Q: What does ML-DFT-r2SCAN give for Mg₃Mn₂₀P₆ (Fm3̄m)?
A: The average linear thermal expansion coefficient at room temperature is 17 ppm/°C.

Q: What does ML-r2SCAN, quasi-harmonic to first order give for Ba₂ScGeO₆ (Fm3̄m)?
A: The mean linear thermal expansion coefficient at room temperature from r2SCAN is 11 ppm/°C.

Task: estimate the ML-DFT-r2SCAN result for Ni2HfGa (Fm-3m).
Answer: average linear thermal expansion coefficient at room temperature 13 ppm/°C

Task: estimate the ML-DFT-r2SCAN result for Ta₃Ti₈Mn₂C₆ (R3̄m).
Answer: average linear thermal expansion coefficient at room temperature 6 ppm/°C